{"compound": "a-Al₀.₇₃Si₀.₂₇O₁.₁₈₉N₀.₂₉₇", "method": "ML-DFT (r2SCAN)", "remark": "a learned potential made the glass", "static dielectric constant ε_0": 8}